Output of a DFT surrogate for real and hypothetical materials:

Compound & Symmetry & Case & Theory & Remark & Result \\
\hline
F20 Li1 Mg1 Sr4 Y3 & P-1, #2 & - & ML-r²SCAN & without LO-TO splitting & ω_max(Γ) 519 cm⁻¹ \\
Sm contact to AlN(000-1) & - & - & ML-r²SCAN & - & interface energy per unit area 0.55 J m-2 \\
Fe6 Ga1 V5 & Immm, #71 & (112) slab & ML-RPBE & - & DFT-RPBE adsorption energy E_ads of N -1.86 eV \\
In1 Pd1 Zn1 & P3m1, #156 & - & ML-r2SCAN+rVV10 & - & ω_p 7.00 eV \\
orthorhombic CaTiO3(010)/monoclinic BiVO4(010) & - & - & ML-r2SCAN+rVV10 with HSE06 band edges & - & VBO (CaTiO3 relative to BiVO4) -0.14 eV \\
HfNiRuGa & F-43m & - & ML-r²SCAN & - & ω_p 4.25 eV \\
NbPd3 on Si(111), with segregated Be & - & - & ML-r2SCAN with HSE06 band edges & this method failed a lab check & Schottky barrier height for electrons 0.64 eV \\
O4 Si1 Zn2 & Pbca, #61 & interstitial K atom (K_i) & an ML model of the study of a defect (r2SCAN, against HSE06's band edges) & further charges may be stable & ΔH_f of the defect at E_F = E_VBM + E_g/2 in its most favorable growth limit 1.95 eV \\
GaAs0.6875Sb0.3125/In0.375Al0.625P on InP(001) & - & - & ML-HSE06 with spin–orbit coupling & this method failed a lab check & CBO (In0.375Al0.625P relative to GaAs0.6875Sb0.3125) 0.21 eV \\
ZnIn2GeO6 & R3 & - & ML-r²SCAN & - & total (electronic + ionic) dielectric constant 13.9 \\
amorphous HfCaON (25.3 at.% Hf, 18.3 at.% Ca, 31.6 at.% O and 24.8 at.% N) & - & - & ML-r2SCAN with HSE06's shift & a learned potential made the glass; this method failed a lab check & predicted Tauc-plot optical bandgap 3.37 eV \\
Cs3NpO2F4 & C2/c & (11-1) surface, from the bulk band edges & ML-r2SCAN+rVV10 & - & ionization potential (IP) 3.35 eV \\